Approximate values: calculated results with some random noise added.

[approximate hybrid DFT (HSE06)] The top of the highest hop in which the guest moves for v_N-mediated C_N diffusion in wurtzite AlN (charge state +2) is 1.9 eV.
In the case of v_W-mediated Ni_W diffusion in bcc W, the top of the highest hop in which the guest moves from approximate DFT (r2SCAN) is 1.6 eV.
The value we adopt for the approximate DFT (r2SCAN) top of the highest hop in which the guest moves of v_W-mediated Sn_W diffusion in bcc W is 0.17 eV.
Result for v_Y-mediated Ge_Y diffusion in bixbyite Y2O3 (charge state -2), approximate hybrid DFT (HSE06) level, top of the highest hop in which the guest moves: about 1.97 eV.
Entry for v_O-mediated S_O diffusion in rutile SnO2 (charge state +2): approximate DFT (r2SCAN) top of the highest hop in which the guest moves = 2.2 eV.
